Surrogate-model predictions

When a Te–H defect pair (Te<sub>O</sub>–H<sub>i</sub>) in monoclinic HfO<sub>2</sub> [P2<sub>1</sub>/c] is calculated with surrogate HSE06 hybrid DFT, the binding energy (positive if they attract) (Te_O(0) + H_i(+1) → Te_O–H_i(+1)) is 0.49 eV.